amorphous silicon aluminum calcium oxynitride (Al/(Si+Al+Ca) = 0.25, Ca/(Si+Al+Ca) = 0.03, N/(N+O) = 0.65); ML-r2SCAN+rVV10 (remark: a learned potential made the glass); mass density: 2.9 g/cm³
a-Si<sub>0.51</sub>Ca<sub>0.25</sub>Al<sub>0.24</sub>O<sub>1.63</sub>; ML-r2SCAN+rVV10 (remark: a learned potential made the glass); mass density: 2.6 g/cm³